Estimates only: a machine-learned model predicted what each named method would give, and no value below is a calculation or measurement. Some random noise has been added.

Checked the ML-r2SCAN relaxed adhesion energy (work per area to split the interface, minimized over which surface keeps the impurity) for a film of Zn(0001) on Ta2C(01-12) (anti-CdI2 structure) with O at a coverage of 0.60 ML at the interface (remark: not checked against measurements) and got 0.0 J/m².
For anti-CdI2-type Ta2C(0001) covered first with 1.0e15 S atoms per square centimetre and then with Al3Sc(111) (remark: this method has passed no lab check, and failed one on pairs that react), the impurity-modified work of separation expected from ML-r2SCAN+rVV10 is 1.2 J/m².
For the relaxed separation energy per unit area for the Ti(0001)/AlF3(01-12) (rhombohedral trifluoride structure) interface with a sheet density of 7.6e14 Zr atoms per cm² (remark: this method failed a lab check: a work of adhesion's change between two substrates), the ML-r2SCAN+rVV10 value is 0.9 J/m².
ML-r2SCAN predicts the segregation energy (energy change on moving the dopant from inside the semiconductor to its most stable interface site) for an extra Zn atom between lattice sites at the interface that Si(001) forms with TaS2 (relaxed from COD 9007815) (remark: an idealized interface) to be about -3.1 eV.
For the PdGa/Si(001) interface with Te occupying one Si site (remark: an idealized interface), ML-r2SCAN gives the segregation energy (dopant energy at the best interface site minus that inside the semiconductor) as -1.6 eV.
ML-r2SCAN puts the segregation energy (best interface site versus semiconductor bulk, negative values favour pile-up) for interstitial Ag at the plane of contact between WB and Si(110) (remark: an idealized interface) at about -2.3 eV.
In the case of a vacant site bordered by two Be and two Bi in substitutional positions in Si (Fd-3m) (remark: all defects neutral), the total vacancy-dopant binding energy from ML-HSE06 is 7.3 eV.
Entry for an interface holding 4.1e14 atoms/cm² of Si between Sn(100) and VC(110) (rock salt structure) (remark: this method has passed no lab check, and failed one on pairs that react): ML-r2SCAN+rVV10 relaxed adhesion energy (work per area to split the interface, minimized over which surface keeps the impurity) = about 1.4 J/m2.
The ML-HSE06 number for the pair binding energy of Bi occupying one Ga site immediately neighbouring O substituting for N in GaN (remark: all defects neutral) is about 1.7 eV.
For a layer of W(110) on a substrate of La2SiO5(-101) (X1 oxyorthosilicate structure) with a sheet density of 6.2e14 H atoms per cm² sandwiched between them (remark: this method failed a lab check: a work of adhesion's change between two substrates), the work of separation (relaxed, with the impurity staying on whichever surface gives the lower energy) at the ML-r2SCAN+rVV10 level of theory is about 1.0 J/m².
We report the ML-HSE06 neutral-state binding energy for a single Ru atom replacing Ge and Mg on a host lattice site side by side in germanium as 1.2 eV.
Modelling a defect pair in SiGe with the Hf_i defect next to Sn occupying one Si site with ML-HSE06, one finds that the neutral-state binding energy is 0.4 eV.
For Si (Fd-3m) with the Al interstitial sitting right next to the Ru interstitial (remark: all defects neutral), ML-HSE06 gives the pair binding energy as about 1.3 eV.
The predicted incremental binding energy (separate cluster and interstitial minus the combined complex, all neutral) for interstitial Mn trapped by the vacancy-dopant cluster Sb3V in germanium, using ML-HSE06, is 2.30 eV.
The interfacial segregation energy (energy at the preferred interface site, taking the semiconductor interior as zero) obtained with ML-r2SCAN for the Cd/Si(001) interface with one Au atom in an interstitial position (remark: an idealized interface) is -3.16 eV.
